According to ML-DFT (r2SCAN), CuZn4S5 (P6/mmm) has an incompressibility of 78 GPa.
According to ML-DFT (r2SCAN), tetragonal Ca5Mg2Cu4Ni3Ge13 (P4mm, No. 99) has a bare plasma frequency ωpl of 4.52 eV.
According to ML-DFT (r2SCAN), monoclinic PtInF7 (P21/c, No. 14) has an effective hole mass of 9.6 m₀.
At the ML-DFT (r2SCAN) level, TiPt8/6H-SiC(0001) shows an energy per unit interface area of 0.03 J m⁻².
According to ML-hybrid DFT (HSE06), tetragonal Sr4GeAs4 (P42/nmc, No. 137) has an optical dielectric constant of 8.1.
According to ML-r2SCAN with HSE06's shift, a-In0.52Sn0.26W0.22O1.96 (remark: a learned potential made the glass; this method failed a lab check) has an estimated Eg (Tauc) of 3.33 eV.
According to ML-DFT (r2SCAN), trigonal NiPt2Al3 (P-3m1, No. 164) has an estimated bandgap energy of 0.00 eV.
At the ML-hybrid DFT (HSE06) level, rhombohedral Ag3Y3TiS8 (R-3m, No. 166) shows an optical dielectric constant of 6.81.
At the ML-r2SCAN+rVV10 level, GaAlS3 (R3m) shows an incompressibility of 49.6 GPa.
According to ML-DFT (r2SCAN), tetragonal BaLaPd2 (P4/mmm, No. 123) has a modulus of rigidity of 18.2 GPa.
At the ML-r2SCAN+rVV10 level, Na4Pu3TlBr14 (C2/m) shows an effective hole mass of 26.7 m₀.
According to an ML model of a dielectric-dependent hybrid+SOC, β-Ga2O3/β-Al0.25In0.5Ga1.25O3 on β-Al0.75In0.25GaO3(001) (remark: this method failed a lab check) has a VBO (β-Ga2O3 relative to β-Al0.25In0.5Ga1.25O3) of -0.20 eV.
At the ML-hybrid DFT (HSE06) level, monoclinic CaSr2(PO4)2 (P21/c, No. 14) shows an estimated bandgap energy of 7.12 eV.
At the ML-HSE06+SOC level, the junction between Si0.96875Sn0.03125 and Si0.71875Ge0.28125, pseudomorphic on Si(001) (remark: this method failed a lab check) shows a CBO (Si0.71875Ge0.28125 relative to Si0.96875Sn0.03125) of 0.10 eV.
At the ML-DFT (r2SCAN) level, orthorhombic Y2Ni5V5 (Pmmm, No. 47) shows an intrinsic resistivity at 300 K of 79 μΩ·cm.
At the ML-r2SCAN+rVV10 level, tetragonal Ba2Zn3Se5 (I-4m2, No. 119) (at 300 K) shows an isotopically pure κph of 1.27 W/mK.